Predictions of a model fitted to DFT for known or invented materials.

formula & symmetry & functional & maximum local moment m$_{max}$ [Bohr magnetons] \\
\hline
Mo$_{2}$Np$_{2}$N$_{3}$ & C2/m & ML-r²SCAN & 2.85 \\
AgFeS$_{4}$Se & P1 & ML-r2SCAN+U+rVV10 & 3.14 \\